At the ML-HSE06 on a learned potential's paths level, interstitial scandium (Scᵢ) diffusion in As4 Ga3 Sc1 (P4̄3m) (ion charge: 3, path: the easiest) shows a barrier height for migration of 1.00 eV. According to ML-r2SCAN on a learned potential's paths, interstitial platinum (Ptᵢ) diffusion in Pt2 Si1 (I4/mmm) (path: the easiest) has a barrier height for migration of 1.04 eV. According to ML-r2SCAN on a learned potential's paths, Pt migration by the vacancy mechanism in LiPt8 (I4/mmm) (path: the easiest) has a barrier height for migration of 1.51 eV. At the ML-HSE06 on a learned potential's paths level, strontium vacancy (Vac(Sr)) diffusion in Sn1 Sr2 (Fm3̄m) (ion charge: 2, path: the easiest) shows a barrier height for migration of 0.52 eV.